Estimated by a model fitted to DFT

According to ML-estimated r²SCAN+rVV10, Re(0001) deposited on SnO2(100) (remark: this method failed a lab check: a work of adhesion's change between two substrates) has a work of separation of 2.92 J/m². According to ML-estimated r²SCAN+rVV10, orthorhombic InGaN2(010) [wurtzite (10-10)]/orthorhombic MgGeN2(010) has a work of separation of 1.7 J/m². According to ML-estimated r²SCAN+rVV10, Pb(001) deposited on Sb2O3(100) (remark: this method failed a lab check: a work of adhesion's change between two substrates) has a work of separation of 0.22 J/m². At the ML-estimated r²SCAN+rVV10 level, Pnma HfSi(210) on P4/mmm TiAlN2(001) [rock salt (100)] shows a work of separation of 2.17 J/m². According to ML-estimated r²SCAN+rVV10, tetragonal K2PdCl4(201)/cubic CsPbF3(100) has a work of separation of 0.32 J/m². At the ML-estimated r²SCAN+rVV10 level, cubic VN(100)/tetragonal Ti5Si4(001) shows a work of separation of 3 J/m². At the ML-estimated r²SCAN+rVV10 level, rhombohedral perovskite LaCuO3(01-12)/hexagonal PdTe(10-10) shows a work of separation of 1.55 J/m². At the ML-estimated r²SCAN+rVV10 level, hexagonal WN(10-12)/orthorhombic Sr2PdO3(001) (remark: this method failed a lab check: work of separation) shows a work of separation of 2.18 J/m². According to ML-estimated r²SCAN+rVV10, cubic SrS(100)/rhombohedral CuRhO2(10-11) has a work of separation of 0.97 J/m². According to ML-estimated r²SCAN+rVV10, P63/mmc Ru2B3(10-12) on R32 Ni3S2(10-11) has a work of separation of 2.6 J/m². According to ML-estimated r²SCAN+rVV10, stannite-type Cu2CdSnTe4(101)/B2 TlCl(110) has a work of separation of 0.37 J/m². According to ML-estimated r²SCAN+rVV10, cubic Laves phase YRh2(111)/MAX-phase Ti2GaN(0001) has a work of separation of 3.8 J/m². According to ML-estimated r²SCAN+rVV10, Al3Sc(111) deposited on corundum-type Al2O3(11−20) (remark: this method failed a lab check: a work of adhesion's change between two substrates) has a work of separation of 1.26 J/m². According to ML-estimated r²SCAN+rVV10, Ibam Ba2ZnAs2(010) on P63mc CdSe(10-10) has a work of separation of 0.83 J/m². At the ML-estimated r²SCAN+rVV10 level, H-phase Ti2AlN(0001)/rhombohedral Ba3Nb2O8(01-12) (remark: this method failed a lab check: work of separation) shows a work of separation of 1.26 J/m². At the ML-estimated r²SCAN+rVV10 level, bcc Cs(110)/rhombohedral CuAlO2(01-12) (remark: this method failed a lab check: work of separation) shows a work of separation of 0.57 J/m². At the ML-estimated r²SCAN+rVV10 level, fluorite-type PtIn2(110)/marcasite-type NiSb2(101) shows a work of separation of 1.41 J/m². According to ML-estimated r²SCAN+rVV10, trigonal Ni2In3(0001)/cubic BN(110) (remark: this method failed a lab check: work of separation) has a work of separation of 0.86 J/m². According to ML-estimated r²SCAN+rVV10, α-Al(100)/cubic Li2Te(110) (remark: this method failed a lab check: work of separation) has a work of separation of 0.43 J/m². According to ML-estimated r²SCAN+rVV10, D88 Ti5Si3(0001)/rhombohedral YOF(0001) (remark: this method failed a lab check: work of separation) has a work of separation of 0.85 J/m². According to ML-estimated r²SCAN+rVV10, tetragonal Ta3B2(110)/orthorhombic CsPbBr3(010) (remark: this method failed a lab check: work of separation) has a work of separation of 1.76 J/m². According to ML-estimated r²SCAN+rVV10, body-centered cubic Li(100)/body-centered cubic K(100) has a work of separation of 0.36 J/m². According to ML-estimated r²SCAN+rVV10, face-centered cubic Ag(111)/monoclinic Ba2ZnO3(001) (remark: this method failed a lab check: work of separation) has a work of separation of 0.8 J/m². According to ML-estimated r²SCAN+rVV10, cubic LaAlO3(100)/rhombohedral perovskite PrAlO3(01-12) has a work of separation of 2.35 J/m².